| Compound | Symmetry | Case | Functional | IP [eV] |
|---|---|---|---|---|
| (111)-oriented cubic Na2PtH6 surface | Fm-3m, No. 225 | from the bulk band edges | ML-DFT (r2SCAN) | 5.9 |